Estimates from a network trained on simulations.

Sb34Te41S25 glass (at.%)
functional: ML-r2SCAN+rVV10
remark: a learned potential made the glass
ΔEf: -0.07 eV/atom

amorphous Si40Ti38Hf22 oxide
functional: ML-r2SCAN+rVV10
remark: a learned potential made the glass
ΔEf: -3.23 eV/atom